Estimated by a model fitted to DFT

ML-r2SCAN+rVV10 run on film of K(110) on ε-TaN-structured TaN(11−20) (remark: this method has passed no lab check, and failed one on pairs that react) finished: work of separation = 1.1 J/m²
ML-r2SCAN+rVV10 run on film of AgMg(110) on NaTaO3(001) (remark: this method failed a lab check: a work of adhesion's change between two substrates) finished: work of separation = 1 J/m²
ML-r2SCAN+rVV10 run on Td-WTe2(001)/hexagonal LiO(0001) interface (remark: this method failed a lab check: work of separation) finished: work of separation = 0.4 J/m²
ML-r2SCAN+rVV10 run on tetragonal FePt(001)/cubic Ca(110) interface finished: work of separation = 3 J/m²
ML-r2SCAN+rVV10 run on Ca(111) on WC-ended W2C(110) (ζ-Fe2N structure) (remark: this method has passed no lab check, and failed one on pairs that react) finished: work of separation = 2.7 J/m²
ML-r2SCAN+rVV10 run on β-Mo2N(001)/orthorhombic RuP2(010) interface (remark: this method failed a lab check: work of separation) finished: work of separation = 2.8 J/m²
ML-r2SCAN+rVV10 run on F-43m GaP(110) on Pnna SnWO4(010) finished: work of separation = 0.4 J/m²
ML-r2SCAN+rVV10 run on Pa-3 PdAs2(110) on I-42d CuAlTe2(110) (remark: this method failed a lab check: work of separation) finished: work of separation = 1.1 J/m²
ML-r2SCAN+rVV10 run on I4/mmm K2MgH4(001) on I-42m Cu2ZnGeSe4(001) finished: work of separation = 0.8 J/m²
ML-r2SCAN+rVV10 run on trigonal SiO2(10-10)/orthorhombic SrCaSn(100) interface finished: work of separation = 2.6 J/m²
ML-r2SCAN+rVV10 run on rhombohedral PdCoO2(0001)/cubic Fe4N(111) interface finished: work of separation = 5.8 J/m²
ML-r2SCAN+rVV10 run on film of Zn(0001) on MoN(0001) (remark: this method has passed no lab check, and failed one on pairs that react) finished: work of separation = 2 J/m²
ML-r2SCAN+rVV10 run on orthorhombic ScSi(010)/tetragonal MnAl(001) interface finished: work of separation = 2.8 J/m²
ML-r2SCAN+rVV10 run on tetragonal Nb5Si3(101)/orthorhombic Hf3AlN(001) interface finished: work of separation = 4 J/m²
ML-r2SCAN+rVV10 run on rhombohedral GeSb2Te4(0001)/rhombohedral Ga2O3(01-12) interface finished: work of separation = 0.4 J/m²
ML-r2SCAN+rVV10 run on tetragonal CuInSe2(103)/cubic CsAu(110) interface finished: work of separation = 0.6 J/m²
ML-r2SCAN+rVV10 run on C40 NbGe2(10-10)/B20 PdGa(100) interface finished: work of separation = 2.5 J/m²
ML-r2SCAN+rVV10 run on Cmcm SrSn(001) on I-42m Cu2CdSiTe4(001) (remark: this method failed a lab check: work of separation) finished: work of separation = 0.9 J/m²
ML-r2SCAN+rVV10 run on cubic YPt3(111)/hexagonal Ba4Ta2O9(0001) interface (remark: this method failed a lab check: work of separation) finished: work of separation = 1.2 J/m²
ML-r2SCAN+rVV10 run on C2/m NbAs2(001) on Cmcm Hf3AlN(001) finished: work of separation = 3.3 J/m²
ML-r2SCAN+rVV10 run on tetragonal TaO2(110)/hexagonal BaAg5(0001) interface finished: work of separation = 1.2 J/m²
ML-r2SCAN+rVV10 run on MAX-phase Ti2AlN(10-10)/hexagonal Mo2GaC(10-10) interface finished: work of separation = 4.2 J/m²
ML-r2SCAN+rVV10 run on hexagonal Sc5Si3(0001)/tetragonal MoSi2(110) interface finished: work of separation = 3 J/m²
ML-r2SCAN+rVV10 run on cubic TiCoSb(110)/orthorhombic LaOS(111) interface finished: work of separation = 1.7 J/m²
ML-r2SCAN+rVV10 run on Na(110) on ZrSi2(001) (C49 structure) (remark: this method has passed no lab check, and failed one on pairs that react) finished: work of separation = 1.1 J/m²
ML-r2SCAN+rVV10 run on monoclinic Sr2Ru3O10(100)/cubic Co2MnSi(110) interface finished: work of separation = 2.2 J/m²
ML-r2SCAN+rVV10 run on cubic LaRh2(100)/fcc Cu(110) interface finished: work of separation = 2.8 J/m²
ML-r2SCAN+rVV10 run on rock-salt ThSe(100)/orthorhombic FeSe2(101) interface (remark: this method failed a lab check: work of separation) finished: work of separation = 1.9 J/m²
ML-r2SCAN+rVV10 run on orthorhombic Cr3C2(001)/orthorhombic K2Se3(010) interface (remark: this method failed a lab check: work of separation) finished: work of separation = 2.8 J/m²
ML-r2SCAN+rVV10 run on fcc Pd(110)/cubic K2Pt(110) interface (remark: this method failed a lab check: work of separation) finished: work of separation = 1.8 J/m²
ML-r2SCAN+rVV10 run on D03 Fe3Si(110)/cubic SiGe(110) interface (remark: this method failed a lab check: work of separation) finished: work of separation = 2.7 J/m²
ML-r2SCAN+rVV10 run on CsCl-type ThTe(110)/trigonal Ag2BaS2(0001) interface (remark: this method failed a lab check: work of separation) finished: work of separation = 1.2 J/m²